| compound | functional | remark | result |
|---|---|---|---|
| Zn0.6875Mg0.3125S/Zn0.5625Mg0.4375S on ZnS(001) | ML-HSE06 + spin-orbit coupling | this method failed a lab check | barrier height for holes going from Zn0.6875Mg0.3125S to Zn0.5625Mg0.4375S 0.11 eV |
| Al0.375In0.625P–Zn0.5625Mg0.4375S0.75Se0.25 heterointerface grown on GaAs(110) | ML-HSE06 + spin-orbit coupling | this method failed a lab check | barrier height for holes going from In0.625Al0.375P to Zn0.5625Mg0.4375S0.75Se0.25 1.18 eV |
| Al0.0625In0.9375P–GaSb0.375P0.625 heterointerface grown on GaAs(110) | ML-HSE06 + spin-orbit coupling | this method failed a lab check | barrier height for holes going from In0.9375Al0.0625P to GaP0.625Sb0.375 -0.53 eV |
| In0.5Ga0.5As0.3125P0.6875–In0.5Al0.5As0.8125P0.1875 heterointerface grown on InP(001) | ML-HSE06 + spin-orbit coupling | this method failed a lab check | barrier height for holes going from In0.5Ga0.5As0.3125P0.6875 to In0.5Al0.5As0.8125P0.1875 0.16 eV |